NaY2MgGe2Ga2 [P-4m2]; ML-DFT-r2SCAN; atomization energy per atom: 3.6 eV atom⁻¹
CaIn3Cu2Sb4Pd2 [F-43m]; ML-r2SCAN+rVV10; atomization energy per atom: 3.5 eV atom⁻¹
Zr3MoCo8 [R3m]; ML-DFT-r2SCAN; atomization energy per atom: 5.2 eV atom⁻¹
Be2Al3GaSb4 [R-3m]; ML-r2SCAN+rVV10; atomization energy per atom: 3.2 eV atom⁻¹
WSb2Ge4 [C2/m]; ML-DFT-r2SCAN; atomization energy per atom: 3.9 eV atom⁻¹
Ni2AuZn6 [C2/m]; ML-DFT-r2SCAN; atomization energy per atom: 2.5 eV atom⁻¹
C4H10N2S [P21/c]; ML-r2SCAN+rVV10; atomization energy per atom: 4.1 eV atom⁻¹
SrLaZn4 [Imm2]; ML-DFT-r2SCAN; atomization energy per atom: 2.2 eV atom⁻¹
VIr2Fe5 [R3m]; ML-DFT-r2SCAN; atomization energy per atom: 5.5 eV atom⁻¹
Ba8Hg4Sn3Bi [Pm-3m]; ML-DFT-r2SCAN; atomization energy per atom: 2.6 eV atom⁻¹
SrRh2Ga [Pmma]; ML-DFT-r2SCAN; atomization energy per atom: 4.4 eV atom⁻¹
Ca6SnCl12F2 [P1]; ML-r2SCAN+rVV10; atomization energy per atom: 4.4 eV atom⁻¹